A fitted model's guesses for known or invented materials

- Sr2CdGe (space group Fm-3m): ML-r2SCAN predicted bandgap energy 0.00 eV
- Na3U4O12 (space group R-3): ML-r2SCAN+U hole effective mass 45 m_e
- amorphous Fe₉₀Nb₄B₆ alloy (at.%): ML-r2SCAN (remark: a learned potential made the glass) ΔE_f 0.11 eV per atom
- SrPdTe (space group P6₃/mmc, #194): ML-r2SCAN+rVV10 predicted bandgap energy 0.00 eV
- a-(TeO₂)₀.₄₅₆(ZnO)₀.₃₁₁(PbO)₀.₁₉₇(La₂O₃)₀.₀₃₆: ML-r2SCAN (remark: a learned potential made the glass) static dielectric constant 18.1
- orthorhombic Si₂CN₄(100) on rhombohedral CdCN₂(01-12): ML-r2SCAN+rVV10 with HSE06 band edges barrier height for holes going from Si₂CN₄ to CdCN₂ -0.58 eV
- SrO(110) (rock salt structure)/Au(111) interface: ML-r2SCAN+rVV10 with HSE06 band edges E_c − E_F at the interface 2.49 eV
- ScAl₇Te₁₆O₄₄ (space group P1, #1), Al self-interstitial: ML-r2SCAN with HSE06 band edges (remark: further charges may be stable) (0/+) charge transition level above the VBM 2.93 eV